Q: What does ML-r²SCAN give for SrCa2SbP (P4/mmm, no. 123) (at 300 K)?
A: The isotopically pure κ_ph is 2.2 W/(m K).

Task: estimate the ML-r2SCAN+rVV10 result for K3PrCdTe4 (I4/mmm, no. 139) (at 300 K).
Answer: isotopically pure κ_ph 0.9 W/(m K)

Task: estimate the ML-r2SCAN+rVV10 result for SnP2S6 (C2) (at 300 K).
Answer: isotopically pure κ_ph 5 W/(m K)

Task: estimate the ML-r2SCAN+rVV10 result for Li2InGaTe4 (I-42m, no. 121) (temperature: 300).
Answer: isotopically pure average lattice thermal conductivity at 300 K (r2SCAN, BTE) 6 W/(m K)

Q: What does ML-r²SCAN give for HgInCrS4 (Imma, no. 74) (at 300 K)?
A: The isotopically pure κ_ph is 2.6 W/(m K).

Q: What does ML-r²SCAN give for LiYBe4Si2N6 (P41, no. 76) (at 300 K)?
A: The isotopically pure κ_ph is 9 W/(m K).

Task: estimate the ML-r²SCAN result for KAgV2O4F4 (P2/c, no. 13).
Answer: isotopically pure average lattice thermal conductivity at 300 K (r2SCAN, BTE) 1.2 W/(m K)

Task: estimate the ML-r²SCAN result for SnTa2O6 (Cc, no. 9) (at 300 K).
Answer: isotopically pure κ_ph 3.1 W/(m K)

Task: estimate the ML-r2SCAN+rVV10 result for Cs2SrCaAs2 (P-4m2, no. 115) (at 300 K).
Answer: isotopically pure κ_ph 1.1 W/(m K)

Q: What does ML-r²SCAN give for Ca3P6O6C8 (P-3) (at 300 K)?
A: The isotopically pure κ_ph is 3 W/(m K).

Q: What does ML-r²SCAN give for ordered Cd0.25Zn0.75Te (P-4m2, no. 115) (at 300 K)?
A: The isotopically pure κ_ph is 7 W/(m K).

Q: What does ML-r2SCAN+rVV10 give for KVP2S7 (C2, no. 5) (at 300 K)?
A: The isotopically pure κ_ph is 0.6 W/(m K).

Task: estimate the ML-r²SCAN result for MgCMoN4 (P2/m, no. 10) (temperature: 300).
Answer: isotopically pure average lattice thermal conductivity at 300 K (r2SCAN, BTE) 16 W/(m K)

Q: What does ML-r²SCAN give for K2SnNb6Cl18 (R-3, no. 148) (at 300 K)?
A: The isotopically pure κ_ph is 0.6 W/(m K).

Task: estimate the ML-r²SCAN result for LuTaO4 (P2/c, no. 13) (at 300 K).
Answer: isotopically pure κ_ph 5 W/(m K)

Q: What does ML-r²SCAN give for LaBO2Se (Pnna, no. 52) (at 300 K)?
A: The isotopically pure κ_ph is 2.7 W/(m K).

Q: What does ML-r²SCAN give for FeGe10Te3Se9 (R3, no. 146) (at 300 K)?
A: The isotopically pure κ_ph is 1.8 W/(m K).

Q: What does ML-r²SCAN give for PbCe2Si2S8 (Cc, no. 9) (at 300 K)?
A: The isotopically pure κ_ph is 0.7 W/(m K).

Q: What does ML-r²SCAN give for Na6VSe6S (C2/c, no. 15) (temperature: 300)?
A: The isotopically pure average lattice thermal conductivity at 300 K (r2SCAN, BTE) is 0.6 W/(m K).

Q: What does ML-r²SCAN give for IrCuS2 (P21/c) (at 300 K)?
A: The isotopically pure κ_ph is 7 W/(m K).

Task: estimate the ML-r2SCAN+rVV10 result for Ba3Sb2P4 (P21/c, no. 14).
Answer: isotopically pure average lattice thermal conductivity at 300 K (r2SCAN, BTE) 1.8 W/(m K)

Task: estimate the ML-r²SCAN result for MgSc4Al6O16 (C2/m, no. 12) (at 300 K).
Answer: isotopically pure κ_ph 15 W/(m K)

Task: estimate the ML-r²SCAN result for CdSiPS (R3m, no. 160).
Answer: isotopically pure average lattice thermal conductivity at 300 K (r2SCAN, BTE) 14 W/(m K)

Task: estimate the ML-r²SCAN result for Be11CN6 (R3, no. 146) (at 300 K).
Answer: isotopically pure κ_ph 32 W/(m K)

Q: What does ML-r2SCAN+rVV10 give for LiTlCe2S4 (Cmcm) (temperature: 300)?
A: The isotopically pure average lattice thermal conductivity at 300 K (r2SCAN, BTE) is 1.4 W/(m K).

Q: What does ML-r²SCAN give for MgNb2O6 (C2/c, no. 15) (at 300 K)?
A: The isotopically pure κ_ph is 5 W/(m K).

Task: estimate the ML-r²SCAN result for Na5Li5Sb10Se8S12 (P312, no. 149) (at 300 K).
Answer: isotopically pure κ_ph 0.9 W/(m K)

Task: estimate the ML-r²SCAN result for Rb4CdGa12Sb6P4 (R-3).
Answer: isotopically pure average lattice thermal conductivity at 300 K (r2SCAN, BTE) 1.8 W/(m K)

Q: What does ML-r²SCAN give for Lu2TeO6 (Immm, no. 71)?
A: The isotopically pure average lattice thermal conductivity at 300 K (r2SCAN, BTE) is 9 W/(m K).

Q: What does ML-r²SCAN give for Al15Si8SbSe8 (C2, no. 5)?
A: The isotopically pure average lattice thermal conductivity at 300 K (r2SCAN, BTE) is 14 W/(m K).

Task: estimate the ML-r²SCAN result for K2Li2NpS4 (C2/m, no. 12) (at 300 K).
Answer: isotopically pure κ_ph 2.6 W/(m K)

Q: What does ML-r²SCAN give for KGaSb4 (Pnma, no. 62) (temperature: 300)?
A: The isotopically pure average lattice thermal conductivity at 300 K (r2SCAN, BTE) is 1.5 W/(m K).